Properties predicted by machine learning for possibly hypothetical materials (not calculations)

When VSbO$_{5}$ in P2$_{1}$2$_{1}$2$_{1}$, #19 is calculated with ML-HSEsol, the estimated energy gap is 3.91 eV.
When W$_{3}$Mo$_{2}$O$_{15}$ in Cc, #9 is calculated with ML-HSE06, the estimated energy gap is 3.22 eV.
We ran ML-HSE06 on Ba$_{9}$Y$_{3}$Te$_{8}$Se$_{4}$ in P2/c, #13 and found that its estimated energy gap is 0.00 eV.
When La$_{2}$B$_{4}$O$_{9}$ in C2, #5 is calculated with ML-GW (G0W0@r2SCAN), the estimated energy gap is 8.24 eV.
When Ti$_{4}$TaZn$_{3}$ in P4/mmm, #123 is calculated with ML-HSE06, the estimated energy gap is 0.00 eV.
When NpSbO4 in P-1 is calculated with an ML model of an optimally tuned hybrid with spin-orbit coupling, the estimated energy gap is 2.91 eV.
When Mg$_{4}$HfTi$_{3}$Si$_{4}$O$_{20}$ in P-1, #2 is calculated with ML-HSE06, the estimated energy gap is 4.80 eV.
We ran ML-GW (G0W0@r2SCAN) on LiCd2InSb4 in Pc and found that its estimated energy gap is 0.66 eV.
We ran ML-HSE06 on ZnMgF$_{4}$ in Cc, #9 and found that its estimated energy gap is 7.19 eV.
We ran ML-DD-r2SCANH with spin-orbit coupling on Hg3La2Se6 in R-3m and found that its estimated energy gap is 1.82 eV.
We ran ML-HSE06 on cobalt(III) phosphate in C222$_{1}$, #20 and found that its estimated energy gap is 2.86 eV.
We ran ML-HSE06 on Li$_{2}$CdZnF$_{6}$ in R3, #146 and found that its estimated energy gap is 6.24 eV.